- Ga (010)/Si2N2O (110) interface: ML-r2SCAN+rVV10 with HSE06 band edges ΦBn 4.02 eV
- Al (111)/tetragonal zirconia-structured ZrO2 (101) interface: ML-r2SCAN+rVV10 with HSE06 band edges ΦBn 1.24 eV
- Cr (110)/CaZrO3 (001) interface: ML-r2SCAN+rVV10 with HSE06 band edges ΦBn 1.05 eV
- AgMg (110)/Sn-terminated SrSnO3 (010) interface: ML-r2SCAN+rVV10 with HSE06 band edges ΦBn 0.26 eV
- RuAl (110)/Bi2O3 (−101) interface: ML-r2SCAN+rVV10 with HSE06 band edges ΦBn 1.41 eV
- Sb(0001) on BaWO4(001) (scheelite structure): ML-r2SCAN+rVV10 with HSE06 band edges ΦBn 2.57 eV
- Sb (0001)/polar orthorhombic hafnia-structured ZrO2 (100) interface: ML-r2SCAN+rVV10 with HSE06 band edges ΦBn 1.74 eV
- Ta (110)/TiO2-terminated SrTiO3 (001) interface: ML-r2SCAN+rVV10 with HSE06 band edges ΦBn 0.07 eV
- W(110) on GeO2(101) (rutile structure): ML-r2SCAN+rVV10 with HSE06 band edges ΦBn 0.50 eV
- Ce (001)/SrMoO4 (112) interface: ML-r2SCAN+rVV10 with HSE06 band edges ΦBn 0.55 eV
- K (110)/CaZrO3 (001) interface: ML-r2SCAN+rVV10 with HSE06 band edges ΦBn 0.84 eV
- Sn (100)/MgSiN2 (100) interface: ML-r2SCAN+rVV10 with HSE06 band edges ΦBn 3.16 eV
- Ni (111)/YTaO4 (010) interface: ML-r2SCAN+rVV10 with HSE06 band edges ΦBn 1.24 eV
- Au(111) on YOF(0001) (rhombohedral oxyfluoride structure): ML-r2SCAN+rVV10 with HSE06 band edges ΦBn 4.05 eV
- Tl (0001)/BaSO4 (100) interface: ML-r2SCAN+rVV10 with HSE06 band edges ΦBn 2.78 eV
- Pt3Sn (111)/La2SiO5 (−101) interface: ML-r2SCAN+rVV10 with HSE06 band edges ΦBn 3.47 eV
- CuAu (101)/La2SiO5 (100) interface: ML-r2SCAN+rVV10 with HSE06 band edges ΦBn 3.19 eV
- Pb (001)/LiYF4 (112) interface: ML-r2SCAN+rVV10 with HSE06 band edges ΦBn 3.77 eV
- Pt (001)/Al2SiO5 (101) interface: ML-r2SCAN+rVV10 with HSE06 band edges ΦBn 3.63 eV
- Ir (001)/PbO (001) interface: ML-r2SCAN+rVV10 with HSE06 band edges ΦBn 0.89 eV
- Pd(111) on SnO(001) (litharge structure): ML-r2SCAN+rVV10 with HSE06 band edges ΦBn -0.07 eV
- CuAu (101)/ZnAl2O4 (001) interface: ML-r2SCAN+rVV10 with HSE06 band edges ΦBn 2.82 eV
- Sn (100)/AlPO4 (10−12) interface: ML-r2SCAN+rVV10 with HSE06 band edges ΦBn 2.65 eV
- CoAl(110) on Ga2O3(010) (β-gallia structure): ML-r2SCAN+rVV10 with HSE06 band edges ΦBn 0.75 eV
- Ag (001)/β-gallia-structured Ga2O3 (010) interface: ML-r2SCAN+rVV10 with HSE06 band edges ΦBn 1.41 eV
- Ga (010)/AlF3 (11−20) interface: ML-r2SCAN+rVV10 with HSE06 band edges ΦBn 2.17 eV
- Nb (110)/rutile-structured GeO2 (110) interface: ML-r2SCAN+rVV10 with HSE06 band edges ΦBn 0.49 eV
- Nb (110)/corundum-structured In2O3 (01−12) interface: ML-r2SCAN+rVV10 with HSE06 band edges ΦBn -0.65 eV
- K (110)/corundum-structured Al2O3 (11−20) interface: ML-r2SCAN+rVV10 with HSE06 band edges ΦBn 2.00 eV
- Mg (0001)/β-gallia-structured Ga2O3 (100) interface: ML-r2SCAN+rVV10 with HSE06 band edges ΦBn -0.10 eV
- Pt (001)/MgCO3 (10−14) interface: ML-r2SCAN+rVV10 with HSE06 band edges ΦBn 3.58 eV
- RuAl(110) on CaMoO4(001) (scheelite structure): ML-r2SCAN+rVV10 with HSE06 band edges ΦBn 0.71 eV